Recall that the ML-estimated fundamental band gap of InSb0.33As0.67 is 0.02 electron-volts.
Working with Li6Co4O7? Remember its ML-estimated energy gap is 3.02 eV.
entry: LaCdAgSe3 | ML-estimated band gap | 2.0 electron volts
The ML-estimated fundamental gap of Li0.5Cd0.7Ge1.5Al0.3N3 has a value of 1.82 eV.